Within ML-r2SCAN+rVV10 with HSE06 band edges, I-42d AgInS2(110) on R-3 MgTiO3(01-12) is found to have a valence-band edge of AgInS2 above that of MgTiO3 of 2.32 eV.

Within ML-r²SCAN, Sr3Ag3Sn13 in Ccce (remark: without LO-TO splitting) is found to have a highest phonon wavenumber at q = 0 (without LO–TO splitting) of 163 cm-1.

Within ML-r²SCAN, Ca8As2S5 in Cm (temperature: 300) is found to have a directionally averaged lattice thermal conductivity κ_l at 300 K for a monoisotopic composition (Peierls–Boltzmann equation, r2SCAN) of 1.97 W/m-K.

Within ML-r²SCAN, a dilute Mo solute in Zr in P6_3/mmc is found to have a ΔH_sol (elemental solute reference) of 1.24 eV.

TcOF4 in Cc was studied in ML-HSE06, where its estimated band gap equals 2.72 eV.

Within ML-r²SCAN, SrV2O6 in P-31m is found to have a hole mass of 1.86 m_e.

Within ML-r2SCAN+U, VSi2O6(010) in Pbca is found to have a specific surface energy of 0.86 J/m².

SnO2Se2Cl8 in C2/c was studied in ML-r2SCAN+rVV10, where its electron effective mass equals 2.10 m_e.

Within ML-r²SCAN, Sr5Be5ZnCuAgAs8 in P-1 is found to have a static ε_r of 18.7.

Within ML-r²SCAN, a neutral Au vacancy in Pd2AgAu in P4/mmm (Au-rich) is found to have a formation enthalpy of 1.43 eV.

Se interstitial migration in CdBe3Se4 in R3m (path: the easiest) was studied in ML-HSE06 on a learned potential's paths, where its migration barrier E_m equals 0.28 eV.

Within ML-r2SCAN with HSE06 band edges, F on Se's site in Sr5PbSe6 in C2/m (remark: further charges may be stable) is found to have a (0/-1) defect level above the top of the valence band of 2.80 eV.

the interface between Cu3Ag and a-HfO2 was studied in ML-r²SCAN (remark: a learned potential made the glass; this method failed a lab check), where its effective work function equals 3.99 eV.

Within ML-r²SCAN, C10H18O5(112) in C2 (from the bulk band edges) is found to have an E_vac − E_VBM of 6.30 eV.

Within ML-r²SCAN, In3Ga2BS9 in P2/m is found to have a hole mass of 2.37 m_e.

a film of cubic NdZn (100) on cubic NaF (100) was studied in ML-r2SCAN+rVV10 with HSE06 band edges (remark: this method failed a lab check; 4f levels left out), where its n-type barrier height equals 2.06 eV.